Estimates, from a fitted model

# ML-estimated Debye temperature θ_D [K]
CdRh3N: 317
Bi2Fe2Sr: 173
Zr2AgSnF11: 249
B6Ni3Tm2: 542
SrSn0.53Co0.47Ge: 254
AlHfPtRu (F-43m): 319
AsPt (P63/mmc): 194
Cs8Tl10Zn: 101
Ba0.72Sr0.28TiGeO5: 424
Mo3.6Re1.4P3: 381
Ni2P2Zr: 448
PdPt2SbTm3: 208
La0.94Ru3B1.6Ge0.4: 361
PRuSi: 534
NbP2Sn2: 316
Co2Ge2O (P4/mmm): 376
Bi1.5Sb0.5Rh3.5S2 (C2/m): 213
Bi2Sr: 148
OSn2 (I41/acd): 213
Ba0.95Sr0.05Cu13: 303
CCo6Nb6: 411
Ag2F15Ta2V: 180
Na2Mn2W3O12: 356
PdSiZr: 440